Machine-learning estimates for materials that may not exist (not first-principles results)

ML-RPBE run on ThAuSb2 (P4/nmm), (101) surface finished: RPBE adsorption energy of C = 3.2 eV
ML-r²SCAN+rVV10 run on C16H13FO7Zn (P-1) finished: conduction-band effective mass = 7 m_e
ML-r²SCAN+rVV10 run on CaI₂ (0001) [P3̄m1]/TiN (100) [Fm3̄m] junction, fit 2 (remark: this method failed a lab check) finished: work per unit area to separate the interface into two free surfaces = 0.4 J m-2
ML-r²SCAN with HSE06 band edges run on CdZn4Se5 (P3m1), Se on Cd's site (remark: further charges may be stable) finished: (+1/0) charge transition level above the VBM = 0.4 eV
ML-r²SCAN with HSE06 band edges run on RbPaOSe₂ (P2₁/m), vacant O site (remark: further charges may be stable) finished: (+1/0) charge transition level above the VBM = 2.1 eV
ML-DFT-r2SCAN run on Sr2Sn3O8 (C2/m), (010) surface finished: surface formation energy = 1.1 J m-2
ML-r²SCAN, quasi-harmonic to first order run on HfPd₂ (Pnma) finished: average linear CTE at 300 K (r2SCAN) = 11 10⁻⁶/K
ML-r²SCAN+rVV10 run on 1L Bi₂Te₃/Pb (100) interface finished: unrelaxed W_sep = 0.4 J m-2